# Machine-learning estimates for known or invented materials (not simulated directly)

[ML-hybrid DFT (HSE06)] PdCs6Ge2Se8 (C2/m): estimated band gap E_g = 2.5 eV
[ML-r²SCAN with HSE06's shift] non-crystalline 45.3HfO2-23.2ZrO2-21PbO-10.5Y2O3 (mol%) (remark: a learned potential made the glass; this method failed a lab check): estimated E_Tauc = 4.0 eV
[ML-DFT (r2SCAN)] Al2CaSi2O8 (P2_1/c), (201) face: ionization energy = 6.9 eV
[ML-DFT (r2SCAN)] Ag2Na4BaSb2As8 (P2_12_12) (remark: without LO-TO splitting): ω_max(Γ) = 247 cm-1
[ML-r²SCAN and r²SCAN+rVV10] Ca2GeTe3 (Immm): static ε_r = 72
[ML-DFT (r2SCAN)] Ti6Mg2C7 (Fm-3m): shear modulus μ = 141 GPa
[ML-DFT (PBEsol)] Ca8Ge5Bi (I-4): bulk elastic modulus = 42 GPa
[ML-DFT (r2SCAN)] CdCrSr2O6 (Fm-3m): effective mass of holes = 1.6 m₀
[ML-DFT (r2SCAN)] amorphous Si74Cr19Ge7 oxide (remark: a learned potential made the glass): static dielectric constant = 4.8
[ML-r²SCAN+rVV10] C6H14ClNO5 (P2_1): average electron effective mass = 6 m₀
[ML-DFT (r2SCAN)] La5Se2 (C2/c), (010) face: E_vac − E_F = 2.7 eV
[ML-DFT (r2SCAN)] Na2SrTe2 (P-3m1), (0001) surface: ionization energy = 3.9 eV
[ML-DFT (r2SCAN)] WZr3N6 (Cmc2_1): r2SCAN high-frequency relative permittivity = 9
[ML-RPBE] Ni2Sc (I4/mcm), (112) face: ΔE_OH* (RPBE) = -1.6 eV
[an ML model of the study of a defect (r²SCAN+rVV10, against HSE06's band edges)] As4S4 (C2/c), interstitial fluorine (F_i) (remark: further charges may be stable): defect formation energy (DFE) with E_F at the center of the band gap, under defect-favoring growth conditions = 0.9 eV
[ML-r²SCAN+rVV10] amorphous Ga37Sb37Sn26 oxide (remark: a learned potential made the glass): Young's modulus E = 113 GPa
[ML-r²SCAN+rVV10] Si2H5CsN3O3PS2 (P-1), (20-1) face, from the bulk band edges: ionization energy = 5.7 eV
[ML-r²SCAN+rVV10] SnMgAs2 (I-42d), (110) face, from the bulk band edges: ionization energy = 5.4 eV
[ML-r²SCAN+rVV10] Dy3Pd6Sn5 (Immm), (011) surface: E_vac − E_F = 4.1 eV
[ML-r²SCAN+rVV10 with HSE06 band edges] P-1 HZO(001) [baddeleyite (001)] covered by P4_2/mnm magnesium fluoride (101): valence band offset E_v(MgF2) − E_v(HfZrO4) = -2.6 eV
[ML-DFT (r2SCAN)] CoKS2 (P-3m1), (0001) face: surface energy per unit area = 0.6 J/m²
[ML-HSE06+SOC] GaAsSb (Sb content 50%)/CdSTe (Te content 6.25%) heterostructure grown on CdSe(001) (remark: this method failed a lab check): conduction band offset E_c(CdS0.9375Te0.0625) − E_c(GaAs0.5Sb0.5) = -0.2 eV
[ML-hybrid DFT (HSE06)] In2GeS4 (P-1): electronic contribution to the dielectric constant = 7.8
[ML-r²SCAN+rVV10] Rb2Li6Sb2Te (R-3m): shear modulus μ = 15 GPa
[ML-DFT (r2SCAN)] GaCo2Y2 (Immm): estimated band gap E_g = 0.0 eV
[ML-DFT (r2SCAN)] α-FeSi2 on an aluminum phosphide (110) substrate: specific interface energy γ_i = 1.8 J/m²
[ML-DFT (r2SCAN)] Ni4Sc5P4 (P-3m1): Drude plasma frequency = 2.7 eV
[ML-DFT (r2SCAN)] non-crystalline 73TiO2-15MgO-12ZrO2 (mol%) (remark: a learned potential made the glass): static dielectric constant = 27
[ML-r²SCAN0] NaLa3CdSiWO10 (P-1): estimated band gap E_g = 3.2 eV
[ML-DFT (r2SCAN)] Fe2Zn5Al5Mg (P4mm): Drude plasma frequency = 3.6 eV
[ML-r²SCAN+rVV10] Fm-3m SnF3(100) on R3c LiNbO3(11-20) (remark: this method failed a lab check): work of separation W_sep = 1.0 J/m²
[ML-r²SCAN+rVV10 with HSE06 band edges] Fm-3m chromium nitride (100) covered by R-3c gallium oxide (01-12): valence band offset E_v(Ga2O3) − E_v(CrN) = -2.7 eV